Values estimated by a neural network (not calculations).

the interface between crystalline HfRuC2 and Al2O3 was studied in ML-r2SCAN (remark: a learned potential made the glass; this method failed a lab check), where its effective work function equals 4.15 eV. Within ML-r2SCAN, V9Co6Si3C2 (R3m) is found to have a bulk modulus of 237 GPa. Within ML-r2SCAN+rVV10 with HSE06 band edges, tetragonal BaWO4(001) covered by orthorhombic LaRh(111) (remark: this method failed a lab check) is found to have an electron barrier of 1.13 eV. Within an ML model of the study of adsorption in HSE06 (starting from r2SCAN+rVV10's structures), the (001) surface of BiMg4Al5Te10 (P1) is found to have an adsorption energy of O by HSE06 of -0.02 eV. Within ML-DD-RSH-CAM with spin-orbit coupling, Ba8Cd7SnTe4O12 (P1) is found to have an estimated band gap of 2.35 eV. Within ML-r2SCAN+rVV10, Pu6P5F (C2/m) is found to have an energy of formation of -1.75 eV per atom. a film of cubic ScPd3(100) on tetragonal ZnSiAs2(100), lattice match 4 was studied in ML-r2SCAN+rVV10 (remark: this method failed a lab check), where its work of separation equals 2.49 J/m². YScAlGaTe6 (P31c) (temperature: 300) was studied in ML-r2SCAN, where its mean lattice thermal conductivity with one isotope of each element at 300 K by the Boltzmann equation in r2SCAN equals 3.22 W/(m K).